Task: estimate the ML-r²SCAN result for CdIn5Na3O10 [P21/c, No. 14].
Answer: rigidity modulus 57 GPa

Task: estimate the ML-r²SCAN result for C17H15N2O2 [Cmm2, No. 35].
Answer: rigidity modulus 5.1 GPa

Task: estimate the ML-r2SCAN+rVV10 result for In2PuS5 [P-3m1, No. 164].
Answer: rigidity modulus 16.5 GPa

Task: estimate the ML-r²SCAN result for Al4Ni2Sc3 [Cmcm, No. 63].
Answer: rigidity modulus 65 GPa

Q: What does ML-r²SCAN give for NiAg2Be [P4/mmm]?
A: The rigidity modulus is 51 GPa.

Task: estimate the ML-r²SCAN result for FeGaLu6Ni12Sb5 [P4/mmm, No. 123].
Answer: rigidity modulus 50 GPa

Task: estimate the ML-r²SCAN result for Ti8O13 [R-3].
Answer: rigidity modulus 67 GPa

Task: estimate the ML-PBEsol result for ordered Hf0.75Zr2.25Bi [Pbam, No. 55].
Answer: rigidity modulus 41.9 GPa

Task: estimate the ML-r²SCAN result for As6Ca27OsSbSe19 [Cmc21, No. 36].
Answer: rigidity modulus 28.4 GPa

Q: What does ML-r2SCAN+U give for ScTiTaO6 [R3]?
A: The rigidity modulus is 90 GPa.

Task: estimate the ML-r2SCAN+rVV10 result for NiSn2Te2 [R-3m, No. 166].
Answer: rigidity modulus 23.4 GPa

Task: estimate the ML-r2SCAN+U result for B7ClNi3O13 [F-43c, No. 219].
Answer: rigidity modulus 107 GPa